formula, symmetry, case, theory, estimated gap at face [eV]
BTa3O9, C2/m, (100) surface, ML-DFT-r2SCAN, 2.7